formula	symmetry	functional	cohesive energy Ec [eV/atom]
SnO(NO3)2	P21/m	ML-r2SCAN+rVV10	4.0